Rough figures, taken from calculations and perturbed at random.

We report the approximate HSE06 segregation energy (from the interior of Si0.5Ge0.5) for Ga substituting for Ge or Si at the Si₀.₅Ge₀.₅/Si(110) heterointerface (1.19×10¹⁴/cm²) (remark: the alloy is an ordered stand-in) as 0.05 eV.
In this work, the segregation energy (from the interior of Ge) for B in place of Ge or Si at the interface of Si0.5Ge0.5 on Ge(001) (0.78×10¹⁴ per cm²) (remark: the alloy is an ordered stand-in) at the approximate r²SCAN level is about -0.04 eV.
The table lists the approximate HSE06 segregation energy (from the interior of Si) for aluminum occupying Ge or Si lattice sites at the interface of germanium on (001)-oriented silicon (1.69×10¹⁴/cm²) as about -0.64 eV.
Approximate r²SCAN | interstitial Cu at the Si₀.₇₅Ge₀.₂₅/Si(001) interface (1.69×10¹⁴/cm²) (remark: the alloy is an ordered stand-in) | segregation energy (from the interior of Si) | 0.00 eV
The table lists the approximate r²SCAN segregation energy (from the interior of GaAs) for interfacial As-site O in the Al₀.₂₅Ga₀.₇₅As/GaAs(001) heterostructure (1.56×10¹⁴/cm²) as about -0.5 eV.
In approximate r²SCAN, the segregation energy (from the interior of Al0.25Ga0.75As) associated with Bi in place of As at the interface of Al0.25Ga0.75As on GaAs(001) (1.56×10¹⁴ per cm²) is -0.13 eV.
The segregation energy (from the interior of Si0.5Ge0.5) obtained with approximate r²SCAN for P substituting for Ge or Si at the Si₀.₅Ge₀.₅/Si(111) heterointerface (0.65×10¹⁴/cm²) (remark: the alloy is an ordered stand-in) is 0.0 eV.
